Estimated by a model fitted to DFT

Crystal  Method  Ideal work of separation [J/m²]
Fm-3m RbBr(110) on Pm-3m Rb3AuO(110)  ML-predicted r²SCAN+rVV10  0.24
I4<sub>1</sub>/amd YSi<sub>2</sub>(001)/Im-3m Ta(110) interface  ML-predicted r²SCAN+rVV10  4.41